Machine-learning estimates, not calculations

- YB2(10-11)/NbTe4(100): ML-estimated r2SCAN+rVV10 work of separation 1.38 J/m²
- VIr3(110)/CaPtO3(110): ML-estimated r2SCAN+rVV10 (remark: this method failed a lab check: work of separation) work of separation 4.55 J/m²
- Pa(101)/PtSe2(0001): ML-estimated r2SCAN+rVV10 work of separation 2.66 J/m²
- Zr2Ni(110)/LaZn5(0001): ML-estimated r2SCAN+rVV10 work of separation 3.63 J/m²
- TeO2(100)/FeSe2(001): ML-estimated r2SCAN+rVV10 work of separation 0.55 J/m²
- ScNi2(110)/AuSn4(010): ML-estimated r2SCAN+rVV10 work of separation 2.81 J/m²
- Pt2Te3(0001)/Ir4Si5(100): ML-estimated r2SCAN+rVV10 work of separation 0.84 J/m²
- La(111) on YF3(010) (β-YF3 structure): ML-estimated r2SCAN+rVV10 (remark: this method failed a lab check: a work of adhesion's change between two substrates) work of separation 0.7 J/m²
- ScPt(110)/Mg3Sb2(10-11): ML-estimated r2SCAN+rVV10 (remark: this method failed a lab check: work of separation) work of separation 1.4 J/m²
- R-3m YOF(0001) on F-43m BAs(111)B: ML-estimated r2SCAN+rVV10 work of separation 0.38 J/m²
- AuSn(10-11)/Ca2Ge(100): ML-estimated r2SCAN+rVV10 (remark: this method failed a lab check: work of separation) work of separation 1.69 J/m²
- Pb(111) in contact with SrSnO3(001) (orthorhombic perovskite structure): ML-estimated r2SCAN+rVV10 (remark: this method failed a lab check: a work of adhesion's change between two substrates) work of separation 0.91 J/m²
- I4/mmm Gd2BiO2(101) on Pm-3m TmAu(110): ML-estimated r2SCAN+rVV10 work of separation 1.72 J/m²
- Fm-3m Pd(110) on P63mc CdS(0001)A: ML-estimated r2SCAN+rVV10 (remark: this method failed a lab check: work of separation) work of separation 1.97 J/m²
- P63/mmc Hf(0001) on Cmcm NbB(111): ML-estimated r2SCAN+rVV10 work of separation 4.91 J/m²
- Cr3C2(001)/YInO3(10-10): ML-estimated r2SCAN+rVV10 (remark: this method failed a lab check: work of separation) work of separation 2.34 J/m²
- LaSb5O12(10-14)/tetragonal ZrO2(100): ML-estimated r2SCAN+rVV10 work of separation 1.46 J/m²
- YNi2(111)/CaI2(0001): ML-estimated r2SCAN+rVV10 (remark: this method failed a lab check: work of separation) work of separation 0.48 J/m²
- ThP(100)/MnO2(100): ML-estimated r2SCAN+rVV10 (remark: this method failed a lab check: work of separation) work of separation 2.73 J/m²
- TiSi2(010) (Cmcm)/Ho(10-10): ML-estimated r2SCAN+rVV10 work of separation 3.58 J/m²
- Pnma HfSi(110) on Fm-3m Ca(100): ML-estimated r2SCAN+rVV10 work of separation 1.65 J/m²
- TaGe2(0001)/Bi4Te3(10-14): ML-estimated r2SCAN+rVV10 (remark: this method failed a lab check: work of separation) work of separation 1.24 J/m²
- In(110)/ZrSiO4(110): ML-estimated r2SCAN+rVV10 (remark: this method failed a lab check: work of separation) work of separation 0.36 J/m²
- Nb3B4(001)/Ca4P2O(001): ML-estimated r2SCAN+rVV10 (remark: this method failed a lab check: work of separation) work of separation 1.6 J/m²
- ZnSe(110)/NdScO3(100): ML-estimated r2SCAN+rVV10 work of separation 1.18 J/m²
- Pm-3m HfRu(110) on I4/mmm TiAl3(112): ML-estimated r2SCAN+rVV10 work of separation 3.89 J/m²
- Yb(100)/Ba2OTe(001): ML-estimated r2SCAN+rVV10 (remark: this method failed a lab check: work of separation) work of separation 0.54 J/m²
- NiS(11-20)/TiB2(0001): ML-estimated r2SCAN+rVV10 work of separation 4.49 J/m²
- MgV2O6(10-1)/SrAu2O4(110): ML-estimated r2SCAN+rVV10 work of separation 1.01 J/m²
- P42/mnm TiO2(101) on C2/c CaGa4O7(100): ML-estimated r2SCAN+rVV10 work of separation 2.09 J/m²
- Ni3Se2(01-12)/YPtSb(110): ML-estimated r2SCAN+rVV10 (remark: this method failed a lab check: work of separation) work of separation 1.25 J/m²
- LuMg(111)/Bi(0001): ML-estimated r2SCAN+rVV10 work of separation 2.05 J/m²